About these data: all values are estimated by a machine-learned model of the named method and are neither calculated nor measured. Some random noise has been added.

Modelling one sulfur atom adsorbed on the sheet and silicon at a site normally held by Se in adjacent positions in the 1L MoSe2 lattice with ML-predicted HSE06, one finds that the neutral binding energy (referenced to the two isolated neutral defects, positive if pairing is favoured) is about 1.9 eV.
At the ML-predicted HSE06 level, the binding energy (positive if they attract) (between neutral defects) for a complex of a Bi atom occupying a F lattice site and Al at an interstitial site in cubic calcium difluoride is about 3.6 eV.
Estimated relaxed adhesion energy (work per area to split the interface, minimized over which surface keeps the impurity) for the In (101)-on-Sr-terminated SrMoO3 (001) (cubic perovskite type) interface carrying carbon at a dose of 1.1e15 cm^-2 (remark: this method has passed no lab check, and failed one on pairs that react) (ML-predicted r²SCAN+rVV10): about 0.3 J m-2.
Going by ML-predicted HSE06, the interstitial-to-cluster binding energy for the dopant-decorated vacancy ZnV in diamond-cubic Ge (Fd-3m) after capturing an interstitial gold atom (remark: all defects neutral) should be 4.5 eV.
For the Ba-Zr pair (Ba(Ti)–Zr(Ti)) in anatase TiO2 (I41/amd), the binding energy of the complex for neutral defects (energy cost of separating the pair) expected from ML-predicted HSE06 is 0.0 eV.
With ML-predicted HSE06, the total association energy (energy released when the vacancy and all dopants come together, all species neutral) for the AlSbV complex in germanium is about 2.70 eV.
Entry for one palladium atom in an interstitial position at the interface that Ge (110) forms with HfSi (FeB type) (remark: an idealized interface): ML-predicted r2SCAN segregation energy (final minus initial energy as the dopant leaves the semiconductor interior for the best interface site) = about -2.3 eV.
